crystal  space group  system  theory  ionization potential [eV]
Ga4GeSb2Se  I-42m  (101) surface, from the bulk band edges  ML-hybrid DFT (HSE06)  4.90
monoclinic K2Mg2ZnP2N2O13(001)  P21/c  from the bulk band edges  ML-DFT (r2SCAN)  6.89
orthorhombic B3AsO6(110)  Cmc21  from the bulk band edges  ML-hybrid DFT (HSE06)  8.10
MgVO2  P21/c  (001) surface, from the bulk band edges  ML-DFT (r2SCAN)  2.61
tetragonal Ca4AsPO(001)  I4mm  from the bulk band edges  ML-hybrid DFT (HSE06)  3.82
Cs2RbCo(CN)6  P21/c  (011) surface, from the bulk band edges  ML-DFT (r2SCAN)  7.28
Te2SO7  Pmn21  (110) surface, from the bulk band edges  ML-r2SCAN+rVV10  7.73
monoclinic Sr2MgWO6(010)  P21/c  from the bulk band edges  ML-hybrid DFT (HSE06)  7.57
rhombohedral Ba2SnWO6(02-21)  R3  from the bulk band edges  ML-DFT (r2SCAN)  4.06
Na2NpSe3  C2/m  (131) surface, from the bulk band edges  ML-r2SCAN+rVV10  5.08
rhombohedral KPF6(10-14)  R-3  from the bulk band edges  ML-hybrid DFT (HSE06)  10.87
monoclinic Ca2MnAl2W3O12(OH)  P21/m  (10-2)-oriented surface, from the bulk band edges  ML-hybrid DFT (HSE06)  4.62